Estimates, from a fitted model

ML-estimated band-gap energy [eV]:
K3Rb3Re4P6O32 2.61
Mo0.53W0.47S1.44Se0.56 1.84
Sr2MnSbAs 0.72
ScPO3 5.21
Tb5AgSe8 1.73
AlCrCdS4 1.98
MoPd5O8 1.43
C6H4.85O0.15NCl2 2.25
BaMn0.8Cd0.2F4 5.32
Al0.86Ga0.14Sb0.441As0.559 1.54
CdBiSe2Cl 1.53
Cs3Sb2Br3.7I5.3 2.15
SrGd4Ti4O15 3.85
In2.7Ga0.3PTe3 1.04
Na3K2Ga3Se7 2.69
Ba1.7Sr0.3AsSbSe5 1.38
RbNb3(SO6)2 3.41
K3Al2Sn3Sb3As2 0.81
Pbam Sr0.25Ca0.75Ge2O5 4.94
ZnAlP0.85V0.15S 1.83
MgZn7S8 3.71
Zn2WSeO7 4.37
ScNb6GaO18 3.63
Bi3S2NO11 3.61